Estimates, from a fitted model

# ML-estimated volume per atom [Å³]; ML-estimated thermal conductivity k [W/(cm K)]; ML-estimated Debye temperature Θ_D [K]; ML-estimated bulk modulus [gigapascals]
InH₆S₃I₃: 22.9, 0.0113, 134, 9.8
CaH6Pb4S2O14: 12.44, 0.0092, 247, 41.4
BrPbF₇: 16.44, 0.0078, 159, 14.8
Sr₂CoSe₆H₆ (space group P2₁/c): 18.52, 0.0122, 225, 29.5
K2TiSn3O9: 14.11, 0.0264, 457, 108
SrBaSeF: 27.1, 0.087, 232, 47.2
LaErNi₀.₄₅S₂.₅₅: 22.3, 0.0161, 278, 76
Cs₃CO₃F (space group R3̄c): 22.5, 0.0059, 163, 25.5